Approximate values from a learned model for known or invented materials (not calculations).

formula & symmetry & case & functional & remark & result \\
\hline
Ta16VRh7Se8S8 & R3m & - & ML-r2SCAN+rVV10 & - & bulk modulus B_0 113 GPa \\
Cr on InAlAs2(110) & - & - & ML-r2SCAN & - & interface energy per unit area 1.64 J m⁻² \\
K3P(10-10) (P6_3/mmc) with an AlPO4(0001) (P3_121) overlayer & - & - & ML-r2SCAN+rVV10 with HSE06 band edges & - & VBO (film relative to the substrate) -4.99 eV \\
C14H10N2O6V & P-1 & - & ML-r2SCAN+rVV10 & - & effective mass of electrons 8.1 m_e \\
GaAg2Si & P4/mmm & (212) surface & ML-r2SCAN+rVV10 & - & surface formation energy 0.72 J m⁻² \\
Y4GeTe2S & P2/m & - & ML-HSE06 & - & estimated energy gap 0.00 eV \\
CaTeS3 & Pnma & I(S) & ML-r2SCAN+rVV10 with HSE06 band edges & further charges may be stable & transition level ε(0/-) measured from the VBM 1.75 eV \\
K2Li2ThAs2Se3O4 & C2/c & - & ML-HSE06 & - & estimated energy gap 2.70 eV \\
Fr2Ca2Ge2O7 & P-3m1 & - & ML-r2SCAN & - & formation energy from the elements -2.34 eV atom⁻¹ \\
GdAsS & Pnma & (001) surface, from the bulk band edges & ML-r2SCAN & - & E_vac − E_VBM 5.56 eV \\
GaAsSb (Sb fraction 0.0625)/GaAs interface, strained to GaAs (001) & - & - & ML-HSE06 with spin–orbit coupling & this method failed a lab check & VBO (first layer relative to the second layer) 0.11 eV \\
AuCr3O8 & C2/m & - & ML-r2SCAN+U and HSE06 & - & high-frequency relative permittivity 4.95 \\
RaLaCo2O6 & P4/mmm & - & ML-PBEsol & - & ρ(300 K) 37.6 μΩ·cm \\
non-crystalline aluminum yttrium silicon oxide (Y/(Al+Y+Si) = 0.23, Si/(Al+Y+Si) = 0.2) & - & - & ML-r2SCAN & a learned potential made the glass & energy of formation (E_form) -3.25 eV atom⁻¹ \\
Zr5P2 & C2/c & (112) surface & ML-LDA & - & electron work function 3.86 eV \\
P63/mmc Ta2GaC(0001) on P-1 HfZrO4(001) [baddeleyite (001)] & - & - & ML-r2SCAN+rVV10 with HSE06 band edges & this method failed a lab check & Φ_Bn 1.04 eV \\
CaAl2Ti2O8 & P-3 & - & ML-r2SCAN & - & effective mass of electrons 9.4 m_e \\
Cr3Si/ZnO(000-1) interface & - & - & ML-r2SCAN with HSE06 band edges & this method failed a lab check & Φ_Bn -0.10 eV \\
Y2NiO4 & Cmce & neutral Ni vacancy, Ni-rich & ML-r2SCAN+U & - & formation energy E_f 2.91 eV \\
β-Al1.25In0.5Ga0.25O3/β-Ga2O3 interface, strained to β-AlGaO3 (010) & - & - & an ML model of a dielectric-dependent hybrid with spin–orbit coupling & this method failed a lab check & CBO (second layer relative to the first layer) -0.34 eV \\
AgPd/amorphous ZrO2 interface & - & - & ML-r2SCAN & a learned potential made the glass; this method failed a lab check & EWF 4.47 eV \\
Sb2SiSe7 & P-1 & Sb(Se) & ML-DD-RSH-CAM & further charges may be stable & transition level ε(+/0) measured from the VBM 0.92 eV \\
interface between Al(111) and ZrO2(110) (polar orthorhombic hafnia type) & - & - & ML-r2SCAN+rVV10 with HSE06 band edges & - & Φ_Bn 1.32 eV \\
Mg3MnNi8 & R3m & - & ML-r2SCAN & - & formation energy from the elements -0.15 eV atom⁻¹ \\